{"compound": "hexagonal VP(10-10)/rhombohedral Bi₂Te₂Se(0001) Schottky contact", "method": "ML-r²SCAN+rVV10 with HSE06 band edges", "remark": "this method failed a lab check", "n-SBH [eV]": -0.59}
{"compound": "cubic TmAu(110)/cubic SiGe(110) Schottky contact", "method": "ML-r²SCAN+rVV10 with HSE06 band edges", "remark": "this method failed a lab check; 4f levels left out", "n-SBH [eV]": 0.74}
{"compound": "hexagonal VB₂(10-12)/rhombohedral MgCN₂(01-12) Schottky contact", "method": "ML-r²SCAN+rVV10 with HSE06 band edges", "remark": "this method failed a lab check", "n-SBH [eV]": 1.93}
{"compound": "tetragonal Nb₅Se₄(110)/β-BaB₂O₄(11-20) Schottky contact", "method": "ML-r²SCAN+rVV10 with HSE06 band edges", "remark": "this method failed a lab check", "n-SBH [eV]": 2.27}
{"compound": "bcc Nb(110)/tetragonal AlInP₂(100) [zincblende (110)] Schottky contact", "method": "ML-r²SCAN+rVV10 with HSE06 band edges", "remark": "this method failed a lab check", "n-SBH [eV]": 0.77}
{"compound": "rhombohedral Bi(01-12)/α-Mg₃Sb₂(10-11) Schottky contact", "method": "ML-r²SCAN+rVV10 with HSE06 band edges", "remark": "this method failed a lab check", "n-SBH [eV]": 0.46}
{"compound": "hexagonal Cd(0001)/rhombohedral Bi₂Te₂Se(0001) Schottky contact", "method": "ML-r²SCAN+rVV10 with HSE06 band edges", "remark": "this method failed a lab check", "n-SBH [eV]": -0.90}
{"compound": "Pm-3m Ni3Si(110) on P42/mnm SnO2(110)", "method": "ML-r²SCAN+rVV10 with HSE06 band edges", "remark": "this method failed a lab check", "n-SBH [eV]": -0.14}